Output of a DFT surrogate for known or invented materials (not simulated directly)

formula	method	remark	result
junction between InAs1−xPx (x = 0.375) and ZnSe1−xTex (x = 0.9375), coherently strained to (001)-oriented InP	ML-HSE06 + SOC	this method failed a lab check	conduction band discontinuity ΔE_c (positive if higher in ZnSe0.0625Te0.9375) 1.32 eV
junction between AlxGa1−xSb (x = 0.125) and In0.3125Al0.5Ga0.1875Sb, coherently strained to (001)-oriented AlSb	ML-HSE06 + SOC	this method failed a lab check	conduction band discontinuity ΔE_c (positive if higher in In0.3125Al0.5Ga0.1875Sb) 0.37 eV
In0.1875Al0.375Ga0.4375N/Cd0.1875Zn0.8125O on Al0.75Ga0.25N(0001)	ML-HSE06 + SOC	this method failed a lab check	conduction band discontinuity ΔE_c (positive if higher in Cd0.1875Zn0.8125O) -0.71 eV
junction between Al0.75Ga0.25As0.375P0.4375Sb0.1875 and InxGa1−xP (x = 0.25), coherently strained to (110)-oriented GaAs	ML-HSE06 + SOC	this method failed a lab check	conduction band discontinuity ΔE_c (positive if higher in In0.25Ga0.75P) 0.12 eV